These calculated values have been blurred a little, so none is exact.

Modelling $\mathrm{Mg_{B}}$-$\mathrm{Vac_{B}}$ in h-BN (remark: Mg_B–v_B(0) can rearrange into a lower defect; Mg_B–v_B(0) has rearranged away from the named sites; Mg_B–v_B can rearrange into a lower defect; v_B can rearrange into a lower defect) with approximate HSE, one finds that the binding energy E$_{b}$ for neutral defects (isolated defects minus complex) is about 3.7 eV.
Entry for $\mathrm{Sc_{Zr}}$-$\mathrm{Ti_{Zr}}$ in monoclinic O$_{2}$Zr (remark: the host may rearrange around Sc_Zr–Ti_Zr(+1); the host may rearrange around Sc_Zr–Ti_Zr(+2)): approximate PBE0 (2+/+) thermodynamic transition level above the valence band edge = 0.61 eV.
Evaluating the band offset VBM(Al$_{0.75}$Ga$_{0.25}$As$_{0.5625}$Sb$_{0.4375}$) − VBM(Al$_{0.0625}$Ga$_{0.9375}$As$_{0.4375}$Sb$_{0.5625}$) for Al0.75Ga0.25As0.5625Sb0.4375/Al0.0625Ga0.9375As0.4375Sb0.5625 on InP(001) with approximate HSE06 + SOC gives about -0.56 eV.
The short answer is that the approximate r²SCAN ΔE$_{m}$ ([0 1 0] direction) for interstitial zinc ($\mathrm{Zn_{i}}$) diffusion in F$_{3}$Y (#62, orthorhombic, neutral) is about 0.2 eV.
For $\mathrm{Si_{Hf}}$-$\mathrm{Ta_{Hf}}$ in monoclinic HfO$_{2}$ (#14), we find the approximate r²SCAN binding energy E$_{b}$ for $\mathrm{Si_{Hf}}^{×}$ + $\mathrm{Ta_{Hf}}^{•}$ → ($\mathrm{Si_{Hf}}$–$\mathrm{Ta_{Hf}}$)$^{•}$ (isolated defects minus complex) to be about 0.6 eV.
System: the titanium–vacancy pair moving on the molybdenum sublattice in Mo; functional: approximate r²SCAN; diffusion activation energy Q: 4.74 eV.
The approximate r²SCAN prediction for the diffusion activation energy Q of the aluminum–vacancy pair moving on the titanium sublattice in Ti (#194, hcp) is about 3.38 eV.
Modelling an Al$_{3}$Ni electrode on a-ZrO$_{2}$ (remark: a learned potential made the glass) with approximate r²SCAN, one finds that the unrelaxed W$_{sep}$ is about 1.8 J/m2.
Within approximate r²SCAN, the upper limit of the migration energy for three-dimensional diffusion for interstitial molybdenum ($\mathrm{Mo_{i}}$) diffusion in AlN (+2 charge state, unpaired electrons: 2) comes to about 2.99 eV.
Within approximate HSE, the 3D migration energy barrier E$_{m}$ for interstitial vanadium diffusion in InP (+2 charge state, unpaired electrons: 3) comes to 0.8 eV.
With exchange and correlation described by approximate r2SCAN+rVV10 with HSE06 band edges, the band offset CBM(GeSe) − CBM(phosphorene) for a vertical GeSe/phosphorene heterostructure of monolayers is about 0.71 eV.
Within the approximate HSE approximation, the binding energy E$_{b}$ for neutral defects (isolated defects minus complex) for $\mathrm{Al_{Si}}$-$\mathrm{N_{O}}$ in O$_{4}$SiZr (#141) takes the value about 1.5 eV.
